Estimated by a model fitted to DFT

ML-estimated r2SCAN+rVV10 gives a film of C(0001) [P63/mmc] on NiSb(0001) [P63/mmc] a work of separation of 1.21 J/m².

ML-estimated r2SCAN+rVV10 predicts that a film of CuScO2(10-10) [P63/mmc] on CuInTe2(103) [I-42d] has a work of separation of 0.71 J/m².

ML-estimated r2SCAN+rVV10 predicts that RuAl(110) on Pt-terminated PtCoO2(0001) (remark: this method has passed no lab check, and failed one on pairs that react) has a work of separation of 5.67 J/m².

ML-estimated r2SCAN+rVV10 gives a film of LaRh2(111) [Fd-3m] on ZrB2(0001) [P6/mmm] a work of separation of 4.61 J/m².

ML-estimated r2SCAN+rVV10 gives Cu(111) on MgTiO3(10−14) (ilmenite structure) (remark: this method failed a lab check: a work of adhesion's change between two substrates) a work of separation of 0.88 J/m².

ML-estimated r2SCAN+rVV10 predicts that a film of Nb2C(100) [Pnma] on NaNO3(10-14) [R-3c] (remark: this method failed a lab check: work of separation) has a work of separation of 2.29 J/m².

ML-estimated r2SCAN+rVV10 gives a film of BiTi8O7(010) [Cmmm] on In6S7(001) [P21/m] (remark: this method failed a lab check: work of separation) a work of separation of 0.95 J/m².

ML-estimated r2SCAN+rVV10 predicts that a film of Co(0001) [P63/mmc] on CaMg2N2(0001) [P-3m1] (remark: this method failed a lab check: work of separation) has a work of separation of 1.35 J/m².

ML-estimated r2SCAN+rVV10 predicts that a film of TaN(100) [Fm-3m] on Bi2GeTe4(0001) [R-3m] (remark: this method failed a lab check: work of separation) has a work of separation of 0.93 J/m².

ML-estimated r2SCAN+rVV10 gives a film of Ca2V2O7(100) [P-1] on MgPdF6(01-12) [R-3] a work of separation of 0.65 J/m².

ML-estimated r2SCAN+rVV10 predicts that a film of TiSi2(001) [Fddd] on NbP(001) [I41md] has a work of separation of 4.22 J/m².

ML-estimated r2SCAN+rVV10 gives Zr(0001) on BiOCl(001) (remark: this method failed a lab check: a work of adhesion's change between two substrates) a work of separation of 2.05 J/m².

ML-estimated r2SCAN+rVV10 predicts that a film of ZrIr3(111) [Pm-3m] on RbAu(110) [Pm-3m] (remark: this method failed a lab check: work of separation) has a work of separation of 1.58 J/m².

ML-estimated r2SCAN+rVV10 gives a film of ZnS(100) [F-43m] on Cs2TeCl6(111) [Fm-3m] a work of separation of 0.26 J/m².

ML-estimated r2SCAN+rVV10 gives Ce(001) on C49-structured TiSi2(111) (remark: this method has passed no lab check, and failed one on pairs that react) a work of separation of 3.01 J/m².

ML-estimated r2SCAN+rVV10 predicts that a film of TaIr3(100) [Pm-3m] on LaCu2(10-11) [P6/mmm] has a work of separation of 3.79 J/m².